Estimates for ideal, clean interfaces

crystal & theory & remark & result \\
\hline
Cu(111) (Fm-3m)/Th2N2Te(103) (I4/mmm) junction & surrogate r2SCAN+rVV10 & this method failed a lab check: work of separation & separation work 1.58 J/m² \\
P-4m2 Si3Ge(112) [diamond structure (110)] on C2221 Y3TaO7(100) & surrogate r2SCAN+rVV10 & - & separation work 1.5 J/m² \\
Nb3Al2C(110) (P4_132)/Mo3Ga(110) (Pm-3n) junction & surrogate r2SCAN+rVV10 & - & separation work 5.13 J/m² \\
La(001) on B-ended ReB2(0001) (rhenium diboride structure) & surrogate r2SCAN+rVV10 & this method has passed no lab check, and failed one on pairs that react & ideal work of separation (W_sep) 3.46 J/m² \\
CuZn(110)/Cu2O(111) stack & surrogate r2SCAN+rVV10 & this method failed a lab check: a work of adhesion's change between two substrates & ideal work of separation (W_sep) 1.93 J/m² \\
RuO2(100) (P4_2/mnm)/SrPd5(10-10) (P6/mmm) junction & surrogate r2SCAN+rVV10 & - & separation work 2.41 J/m² \\
Pnma GdAlO3(100) on F-43m ScNiBi(110) & surrogate r2SCAN+rVV10 & - & separation work 1.14 J/m² \\
Co2MnSi(110) (Fm-3m)/Ir2Si(100) (Pnma) junction & surrogate r2SCAN+rVV10 & - & separation work 4.06 J/m² \\
Bi(0001) on LaInO3(100) (orthorhombic perovskite structure) & surrogate r2SCAN+rVV10 & this method failed a lab check: a work of adhesion's change between two substrates & ideal work of separation (W_sep) 0.5 J/m² \\
Fm-3m Ni(110) on Pnma SnSe(100) & surrogate r2SCAN+rVV10 & this method failed a lab check: work of separation & separation work 2.07 J/m² \\
YCuS2(100) (Pnma)/GdInO3(10-10) (P6_3cm) junction & surrogate r2SCAN+rVV10 & - & separation work 1.27 J/m² \\
R-3m NaLuS2(10-14) on F-43m BeTe(110) & surrogate r2SCAN+rVV10 & - & separation work 0.47 J/m² \\
Pd(111) (Fm-3m)/TiAl3(101) (I4/mmm) junction & surrogate r2SCAN+rVV10 & - & separation work 4.62 J/m² \\
P213 FeSi(100) on Fm-3m PbTe(110) & surrogate r2SCAN+rVV10 & - & separation work 1.56 J/m² \\
Fe2B(101) (I4/mcm)/Sr2PdO3(001) (Immm) junction & surrogate r2SCAN+rVV10 & this method failed a lab check: work of separation & separation work 1.2 J/m² \\
CsPbCl3(100) (Pm-3m)/KCl(100) (Fm-3m) junction & surrogate r2SCAN+rVV10 & - & separation work 0.26 J/m² \\
Mg(0001) (P6_3/mmc)/PbSe(110) (Fm-3m) junction & surrogate r2SCAN+rVV10 & this method failed a lab check: work of separation & separation work 0.71 J/m² \\
TiB(001) (Pnma)/Pt(110) (Fm-3m) junction & surrogate r2SCAN+rVV10 & - & separation work 5.51 J/m² \\
NbSb2(20-1) (C2/m)/HfSi2(010) (Cmcm) junction & surrogate r2SCAN+rVV10 & - & separation work 2.47 J/m² \\
NdMg2(111) (Fd-3m)/FeNi(001) (P4/mmm) junction & surrogate r2SCAN+rVV10 & - & separation work 2.95 J/m² \\
YAg(110) (Pm-3m)/Ba2OTe(001) (P4/nmm) junction & surrogate r2SCAN+rVV10 & this method failed a lab check: work of separation & separation work 0.65 J/m² \\
MgAu(110) (Pm-3m)/GeO2(100) (P4_2/mnm) junction & surrogate r2SCAN+rVV10 & this method failed a lab check: work of separation & separation work 1.23 J/m² \\
YZn(110) (Pm-3m)/RbNdS2(10-14) (R-3m) junction & surrogate r2SCAN+rVV10 & this method failed a lab check: work of separation & separation work 0.86 J/m² \\
YAg(110) (Pm-3m)/LaPb3(110) (Pm-3m) junction & surrogate r2SCAN+rVV10 & - & separation work 2.12 J/m² \\